{"formula": "monoclinic CaGa2O4 (calcium gallate)", "sg": "C2/c, #15", "xc": "ML-HSE06", "predicted band gap [eV]": 4.66}
{"formula": "monoclinic Al7ScAs8", "sg": "C2/c, #15", "xc": "ML-G0W0 with spin-orbit coupling", "predicted band gap [eV]": 2.09}
{"formula": "monoclinic Mo6O13", "sg": "Cm, #8", "xc": "ML-HSE06", "predicted band gap [eV]": 0.82}
{"formula": "C12H24Cl2CuMn2N4O8", "sg": "P-1", "xc": "ML-HSE06", "predicted band gap [eV]": 3.51}
{"formula": "orthorhombic Rb3YB2O6", "sg": "Pnnm, #58", "xc": "ML-HSE06", "predicted band gap [eV]": 4.81}
{"formula": "tetragonal Al3CuSb2Te2", "sg": "P-4m2, #115", "xc": "ML-HSE06", "predicted band gap [eV]": 1.67}
{"formula": "Zr2Co4GaAs3", "sg": "P-4m2", "xc": "ML-HSE06", "predicted band gap [eV]": 0.00}
{"formula": "rhombohedral SnCaS2", "sg": "R-3m, #166", "xc": "ML-HSE06+D3", "predicted band gap [eV]": 1.74}